# Values estimated by a neural network

ML-DFT (r2SCAN) run on orthorhombic Li₂SrBr₄ in No. 62 (remark: without LO-TO splitting) finished: highest-frequency Γ mode without LO–TO splitting = 290 1/cm
ML-r2SCAN+rVV10 run on HfN(001) with a TiAl(101) overlayer (remark: this method failed a lab check) finished: work of separation W_sep = 2.71 J/m^2
ML-r2SCAN with HSE06's shift run on Zr₀.₉₇Zn₀.₀₃O₁.₉₇ glass (remark: a learned potential made the glass; this method failed a lab check) finished: estimated optical band gap (Tauc) = 5.05 eV
ML-r2SCAN+rVV10 run on Nb(110) on LiGaO2(100) (β-NaFeO2 structure) (remark: this method failed a lab check) finished: work of separation W_sep = 2.69 J/m^2
ML-DFT (r2SCAN) run on rhombohedral Ta₂Pd₉Sb in No. 161 finished: ΔE_f = -0.37 eV atom⁻¹
ML-r2SCAN on a learned potential's paths run on tetragonal Ba₂Na₂NiO₂Se₂ in No. 139, Naᵢ migration, ion charge: 1, path: the easiest finished: E_mig = 0.20 eV
ML-r2SCAN+rVV10 and HSE06 run on rhombohedral Bi₄OTe₃IF₃ in No. 146 finished: static k value = 41.1
an ML model of a dielectric-dependent hybrid + SOC run on AgNbO3/Sr0.5Pb0.5SnO3 on K0.5Ag0.5TaO3(001) (remark: this method failed a lab check) finished: E_c(Sr₀.₅Pb₀.₅SnO₃) - E_c(AgNbO₃) = 0.98 eV
ML-DFT (r2SCAN) run on orthorhombic C₄H₆N₂O₃ in No. 19 finished: average LTC at 300 K excluding isotope scattering, from r2SCAN Boltzmann transport calculations = 1.46 W/m-K
ML-DFT (r2SCAN) run on PdGe in contact with GaN(000-1) finished: interfacial energy γ = 1.57 J/m^2
ML-r2SCAN+rVV10 run on Nb3Ir2Se5 in C2/m finished: incompressibility = 96 GPa
ML-hybrid DFT (HSE06) run on monoclinic Zr₅Ge₃O₁₆ in No. 5 finished: estimated band gap E_g = 5.74 eV
ML-r2SCAN+rVV10 run on hexagonal La₁₂Ag₂Bi₃Au₃Se₁₀ in No. 174 finished: estimated band gap E_g = 0.00 eV
ML-r2SCAN and HSE06 run on hexagonal Ba₆ScP₅ in No. 193 finished: static k value = 22.6
ML-r2SCAN with HSE06 band edges run on HfAl3 on AlN(0001) (remark: this method failed a lab check) finished: electron Schottky barrier = 2.61 eV
ML-hybrid DFT (HSE06) run on tetragonal Ba₂Pr₂P₁₀O₂₉ (001) surface in No. 120, from the bulk band edges (remark: 4f levels left out) finished: VBM depth below vacuum = 8.61 eV